Rough figures, taken from calculations and perturbed at random.

For Cmc21 Ca3Ti2O7(100) on P31c Si3N4(10-10), we find the approximate r²SCAN+rVV10 with HSE06 band edges valence band offset ΔEv (positive if lower in the substrate) to be -1.1 eV.
Modelling R-3m CuCrO2(01-12) on F-43m GaAs(110) with approximate r²SCAN+rVV10 with HSE06 band edges, one finds that the valence band offset ΔEv (positive if lower in the substrate) is about -1.0 eV.
The approximate r²SCAN+rVV10 with HSE06 band edges result for the valence band offset ΔEv (positive if lower in the substrate) of the rhombohedral MgAl2Se4(0001)/wurtzite-stannite Cu2HgSiSe4(010) heterojunction is -0.11 eV.
What does approximate r²SCAN+rVV10 with HSE06 band edges give for the valence band offset ΔEv (positive if lower in the substrate) of the trigonal CaSb2O6(10-11)/hexagonal ZnO(10-10) heterojunction? -1.73 eV.
The approximate r²SCAN+rVV10 with HSE06 band edges functional places the valence band offset ΔEv (positive if lower in the substrate) for the PuBr3-type DyCl3(021)/pyrochlore-type La2Zr2O7(110) heterojunction (remark: 4f levels left out) at about 0.26 eV.
